Machine-learning estimates, not calculations

formula  functional  remark  result
Sr(111) coating on CuAl2-structured Mo2B(101)  ML-estimated r2SCAN+rVV10  this method has passed no lab check, and failed one on pairs that react  work of separation (WoS) 2.26 J/m^2
Ce(001) coating on orthorhombic perovskite-structured YAlO3(001)  ML-estimated r2SCAN+rVV10  this method failed a lab check: a work of adhesion's change between two substrates  work of separation (WoS) 1.94 J/m^2
LaCuO3(11-20) on top of Pd4Se(001)  ML-estimated r2SCAN+rVV10  -  work of interfacial separation 1.93 J/m^2
La(001) coating on scheelite-structured HfGeO4(001)  ML-estimated r2SCAN+rVV10  this method failed a lab check: a work of adhesion's change between two substrates  work of separation (WoS) 2.9 J/m^2
FeRh(110) on top of Sc3InN(110)  ML-estimated r2SCAN+rVV10  -  work of interfacial separation 2.4 J/m^2
Sn(100) coating on MnP-structured PdSi(011)  ML-estimated r2SCAN+rVV10  this method has passed no lab check, and failed one on pairs that react  work of separation (WoS) 1.55 J/m^2
Y2BiO2(101) on top of Co2MnSi(111)  ML-estimated r2SCAN+rVV10  -  work of interfacial separation 2.15 J/m^2
FeNi3(111) on top of NaBiO3(0001)  ML-estimated r2SCAN+rVV10  this method failed a lab check: work of separation  work of interfacial separation 3.48 J/m^2
CaGeN2(001) on top of SrTe(100)  ML-estimated r2SCAN+rVV10  -  work of interfacial separation 0.76 J/m^2
Cr2AlC(0001) on top of InI(001)  ML-estimated r2SCAN+rVV10  this method failed a lab check: work of separation  work of interfacial separation 1.62 J/m^2
In(101) on top of PrOCl(001)  ML-estimated r2SCAN+rVV10  this method failed a lab check: work of separation  work of interfacial separation 0.25 J/m^2
Mo2N(001) on top of HoMg(100)  ML-estimated r2SCAN+rVV10  -  work of interfacial separation 2.99 J/m^2
Au(111) coating on zircon-structured YPO4(100)  ML-estimated r2SCAN+rVV10  this method failed a lab check: a work of adhesion's change between two substrates  work of separation (WoS) 0.62 J/m^2
Ca(001) on ThO2(110) (fluorite structure)  ML-estimated r2SCAN+rVV10  this method failed a lab check: a work of adhesion's change between two substrates  work of separation (WoS) 0.83 J/m^2
Nb3Ge(100) on top of CaMg2As2(0001)  ML-estimated r2SCAN+rVV10  this method failed a lab check: work of separation  work of interfacial separation 1.84 J/m^2
Hf5Si3(0001) on top of RhTe(10-11)  ML-estimated r2SCAN+rVV10  -  work of interfacial separation 3.92 J/m^2
Fe(110) on SrSnO3(001) (orthorhombic perovskite structure)  ML-estimated r2SCAN+rVV10  this method failed a lab check: a work of adhesion's change between two substrates  work of separation (WoS) 2.5 J/m^2
Al(110) on top of Sr(10-10)  ML-estimated r2SCAN+rVV10  -  work of interfacial separation 1.61 J/m^2
RbLuO2(0001) on top of CsCl(110)  ML-estimated r2SCAN+rVV10  -  work of interfacial separation 0.23 J/m^2
Pd(100) on top of TiC(100)  ML-estimated r2SCAN+rVV10  -  work of interfacial separation 3.03 J/m^2
PdGe(101) on top of BaPd(010)  ML-estimated r2SCAN+rVV10  -  work of interfacial separation 1.83 J/m^2
GdSb(100) on top of Ag2BaGeS4(001)  ML-estimated r2SCAN+rVV10  this method failed a lab check: work of separation  work of interfacial separation 0.93 J/m^2
ZrNi3(10-10) on top of Cu3Al(001)  ML-estimated r2SCAN+rVV10  -  work of interfacial separation 4.29 J/m^2
AgMg(110) coating on N-terminated ε-Fe2N-structured Ta2N(−12−11)  ML-estimated r2SCAN+rVV10  this method has passed no lab check, and failed one on pairs that react  work of separation (WoS) 2.01 J/m^2